Surrogate-model predictions

crystal & functional & remark & ideal work of separation (W_sep) [J m⁻²] \\
\hline
P63/mmc Ti3SiC2(0001) on Fm-3m HfO2(111) & ML-predicted r2SCAN+rVV10 & this method failed a lab check: work of separation & 2.43 \\
hexagonal WC(10-10)/rhombohedral NaRhO2(10-14) & ML-predicted r2SCAN+rVV10 & this method failed a lab check: work of separation & 2.14 \\